Estimates from a network trained on simulations for possibly hypothetical materials.

crystal & symmetry & functional & remark & highest phonon wavenumber at q = 0 (without LO–TO splitting) [cm-1] \\
\hline
Cs$_{16}$CaMg$_7$I$_{24}$Br$_7$F & Immm & ML-r2SCAN+rVV10 & without LO-TO splitting & 315 \\
ZrP2O6F2 & P-3m1 & ML-r2SCAN & without LO-TO splitting & 1202 \\
Ba$_3$SrAl$_3$Mo$_2$O$_{14}$ & P2$_1$ & ML-r2SCAN & without LO-TO splitting & 905 \\
CrSi$_4$O$_{11}$ & P1 & ML-r2SCAN+U & without LO-TO splitting & 1230 \\
Na$_2$MoO$_4$ & C2/m & ML-r2SCAN & without LO-TO splitting & 938 \\
RuAg$_{2}$Cd$_{4}$Al$_{2}$PrO$_{11}$ & R3m & ML-r2SCAN & without LO-TO splitting & 742 \\
CaAl2O4 & Pnma & ML-HSE06 & without LO-TO splitting & 792 \\
Rb$_2$Ba$_2$TiSi$_4$O$_{13}$ & C2/c & ML-r2SCAN & without LO-TO splitting & 1097 \\
Ba$_2$NiSi$_4$B$_2$O$_{14}$ & I$\bar{4}$2m & ML-r2SCAN & without LO-TO splitting & 1216 \\
Ca$_6$CdSn(BO$_3$)$_6$ & R$\bar{3}$ & ML-r2SCAN & without LO-TO splitting & 1347 \\
CoMnSO6 & C2/c & ML-r2SCAN+U & without LO-TO splitting & 864 \\
Sr$_3$DyRhO$_6$ & R$\bar{3}$c & ML-r2SCAN & without LO-TO splitting & 579 \\
Ra$_3$Te$_2$S & Immm & ML-r2SCAN+rVV10 & without LO-TO splitting & 155 \\
Bi$_3$Fe$_2$InO$_9$ & Cc & ML-r2SCAN+U & without LO-TO splitting & 674 \\
Mg$_3$Se$_4$ & P$\bar{4}$2$_1$m & ML-r2SCAN & without LO-TO splitting & 325 \\
Na$_3$WO$_3$F$_3$ & R3 & ML-r2SCAN & without LO-TO splitting & 903 \\
Ca2Cu2US5 & C2/m & ML-r2SCAN+rVV10 & without LO-TO splitting & 337 \\
K$_2$Zn$_6$O$_7$ & P4$_2$/mnm & ML-r2SCANh & without LO-TO splitting & 655 \\
BaAs$_{10}$ & Cmc2$_1$ & ML-r2SCAN & without LO-TO splitting & 283 \\
TiMoCo$_6$ & Pmm2 & ML-r2SCAN & without LO-TO splitting & 307 \\
Rb$_2$BaMg$_3$Ag$_6$C$_8$O$_{24}$ & R3m & ML-r2SCAN & without LO-TO splitting & 1537 \\
Cu$_2$NpBr$_6$ & P2$_1$/c & ML-r2SCAN+U & without LO-TO splitting & 217 \\
Fe$_2$GaCrO$_4$ & P$\bar{3}$m1 & ML-r2SCAN+U & without LO-TO splitting & 637 \\
BaMg2Al2O6 & I4/mmm & ML-r2SCAN+U & without LO-TO splitting & 804 \\
ZrW$_2$O$_8$ & P$\bar{3}$1c & ML-r2SCAN & without LO-TO splitting & 1037 \\
Cs$_4$HfS$_4$ & I$\bar{4}$2m & ML-r2SCAN+rVV10 & without LO-TO splitting & 368 \\
Hg4MgTeSe4 & I-4m2 & ML-r2SCAN+rVV10 & without LO-TO splitting & 272 \\
YTaAs & Pnma & ML-r2SCAN & without LO-TO splitting & 237 \\
ZnCrO$_4$ & C2/m & ML-HSE06 & without LO-TO splitting & 1043 \\
RbInW2O8 & P-3m1 & ML-r2SCAN & without LO-TO splitting & 1027 \\
NaCaYbGe$_2$O$_7$ & P2/c & ML-r2SCAN & without LO-TO splitting & 861 \\
Dy3Cd2Hg4Te6Pd2 & P4/mmm & ML-r2SCAN & without LO-TO splitting & 180 \\